Estimates, from a fitted model

CsLa(MoO4)2 exhibits an ML-estimated elastic constant C44 of 14 gigapascals.